1. Ti3VRh2 (P4/mmm): ML-r²SCAN energy of formation -0.6 eV per atom
2. RbO (011)/NaI (110) interface, coincidence cell 3: ML-r2SCAN+rVV10 with HSE06 band edges valence offset (film less substrate) 3.1 eV
3. a-B<sub>2</sub>Mg<sub>2</sub>O<sub>5</sub> on a ML MoTe<sub>2</sub> substrate: ML-r2SCAN with hybrid band edges (remark: a learned potential made the glass; this method failed a lab check) electron barrier 2.8 eV
4. amorphous Ta87Te13 oxide: ML-r2SCAN with HSE06's shift (remark: a learned potential made the glass; this method failed a lab check) predicted Tauc gap 4.4 eV
5. (103) Ni<sub>5</sub>Al<sub>6</sub> surface (Immm): ML-r²SCAN work function 4.5 eV
6. a-HfAlON (25.1 at.% Hf, 17.4 at.% Al, 20.1 at.% O and 37.4 at.% N): ML-r2SCAN+rVV10 (remark: a learned potential made the glass) formation energy -2.2 eV/atom
7. LaTi on amorphous HfO2: ML-r²SCAN (remark: a learned potential made the glass; this method failed a lab check) effective work function 3.3 eV
8. Zr<sub>3</sub>Ga<sub>2</sub>Si<sub>7</sub> (I4/mmm): ML-r²SCAN energy of formation -0.4 eV per atom
9. Lu6CdSnO12 (R3): ML-r²SCAN predicted band gap 3.5 eV
10. (211) HgPd<sub>3</sub>O<sub>4</sub> surface (Pm-3n): ML-r²SCAN adsorption energy of H by r2SCAN -1.2 eV
11. NiAl on Si(110), with segregated C: ML-r²SCAN interface energy 1.2 J/m²
12. Rb<sub>3</sub>Gd(BO<sub>3</sub>)<sub>2</sub> (P-3m1): ML-r²SCAN hole mass 2.3 m_e